# Properties predicted by machine learning for materials that may not exist (not simulated directly)

Formula; Space group; System; Theory; Result
(30-31) YRh₅ surface; P6/mmm; -; ML-r2SCAN+rVV10; surface formation energy 2.32 J/m²
BiPa₇O₁₉; P-6c2; T = 300 K; ML-r2SCAN; κ_L (isotopically pure) 2.36 W/m·K